According to ML-HSE06, the N_O defect in bismuth pyrotitanate (Bi2Ti2O7) (C2/m) (remark: further charges may be stable) has an acceptor level (0/-) above Ev of 0.88 eV.
According to ML-r2SCAN, the Cd2ZrS4(121) surface (Imma) has a surface formation energy of 0.50 J/m2.
According to ML-HSE06 + spin-orbit coupling, Si0.375Ge0.59375Sn0.03125/GaAs0.5625Sb0.4375 on Ge(110) (remark: this method failed a lab check) has a band offset VBM(Si0.375Ge0.59375Sn0.03125) − VBM(GaAs0.5625Sb0.4375) of -0.23 eV.
At the ML-RPBE level, the Ni2Pd6Sb(11-20) surface (R3m) shows an Ead of H using RPBE of -0.38 eV.
At the ML-r2SCAN level, RaBi2C9F11 (C2/m) shows an estimated Eg of 1.27 eV.
At the ML-r²SCAN with HSE06 band edges level, the interface between Ti2Ga and 6H-SiC (000-1) (remark: this method failed a lab check) shows an n-type Schottky barrier of 0.66 eV.
According to ML-r²SCAN with HSE06 band edges, the Mg_W defect in La2WO6 (P212121) (under the most favorable growth conditions for the defect) (remark: further charges may be stable) has a defect formation energy with EF halfway between the VBM and CBM of 1.91 eV.
According to ML-r²SCAN+rVV10, Y8AsP3Se4 (P-1) has a ΔHf of -2.04 eV atom⁻¹.
According to ML-r²SCAN+rVV10 with HSE06 band edges, TiAl (101) deposited on CeO2 (111) has an n-type Schottky barrier of 0.63 eV.
At the ML-HSE06 + spin-orbit coupling level, an In0.75Ga0.25As0.625P0.375/Al0.25Ga0.75As0.4375Sb0.5625 heterostructure on a (110) InAs0.625P0.375 substrate (remark: this method failed a lab check) shows a band offset VBM(In0.75Ga0.25As0.625P0.375) − VBM(Al0.25Ga0.75As0.4375Sb0.5625) of -0.42 eV.
According to ML-r2SCAN, the Cr6CoRu(221) surface (Cmmm) has a surface formation energy of 2.53 J/m2.
According to ML-r2SCAN, the neutral V_Sr defect in Sr3In2Sn2 (Immm) (in the strontium-rich limit) has an E_f of 2.40 eV.
At the ML-r2SCAN level, MgAlGaAg (C2/m) shows a rigidity modulus of 28.9 GPa.
According to ML-r²SCAN+rVV10, Nb2O5 (Cc) has a bulk modulus of 115 GPa.
At the ML-r2SCAN level, amorphous 57.6SiO2–26.2TiO2–11.5ZrO2–4.7Bi2O3 (mol%) (remark: a learned potential made the glass) shows a static dielectric constant ε0 of 9.1.
According to ML-r²SCAN+rVV10, TlGe9PPb4Se16 (P4/m) has a rigidity modulus of 13.9 GPa.